Values estimated by a neural network for real and hypothetical materials (not first-principles results):

| crystal | method | remark | work of separation [J m-2] |
|---|---|---|---|
| Cu$_{2}$GeTe$_{3}$(010)/cubic C(111) | ML-r2SCAN+rVV10 | this method failed a lab check | 2.33 |
| CaS(100)/TeO$_{2}$(101) | ML-r2SCAN+rVV10 | this method failed a lab check | 0.65 |